# Estimates from a network trained on simulations for materials that may not exist

Formula & Space group & Method & Result \\
\hline
TiCrCuO4 & #4 & ML-r²SCAN & high-frequency dielectric constant 7.42 \\
ordered Sb2Te0.5Se2.5 & #31 & ML-r²SCAN & ε∞ (r2SCAN) 19.1 \\
FeLa2GeO6 & #2 & ML-r²SCAN+U and HSE06 & high-frequency dielectric constant 4.46 \\
MoCr2Lu6Ce3O12 & #121 & ML-r²SCAN & ε∞ (r2SCAN) 7.22 \\